crystal & space group & functional & mean electron effective mass [electron masses] \\
\hline
Cl4 K1 Ti1 & C2/c, No. 15 & ML-r2SCAN+U+rVV10 & 9.1 \\
Ga2 Mg1 O6 V1 & P1, No. 1 & ML-r2SCAN+U & 5.4 \\
O6 Pu1 Sr2 Te1 & C2/m, No. 12 & ML-r2SCAN meta-GGA & 7.0 \\
Al3 B4 Bi1 O16 Pb3 & Pmm2, No. 25 & ML-r2SCAN meta-GGA & 0.96 \\
ZrPbO3 & R-3 & ML-r2SCAN+U & 0.98 \\
Cl6 Cr1 Ni2 & C2/m, No. 12 & ML-r2SCAN+U+rVV10 & 5.3 \\
Fe2 O7 Sb2 & Fd$\bar{3}$m, No. 227 & ML-r2SCAN+U & 0.33 \\
Ag1 Al8 F48 Li7 Mg8 & P4$_{2}$/m, No. 84 & ML-r2SCAN meta-GGA & 0.79 \\
C24H31KN4O16 & P-1 & ML-r2SCAN+rVV10 & 13.4 \\
Y3CoGaS7 & P63 & ML-r2SCAN meta-GGA & 8.0 \\
C$_{13}$H$_{8}$FSeO$_{4}$ & Cc, No. 9 & ML-r2SCAN+rVV10 & 6.9 \\
Ba1 Cs2 F6 Hg1 & Fm$\bar{3}$m, No. 225 & ML-r2SCAN meta-GGA & 0.66 \\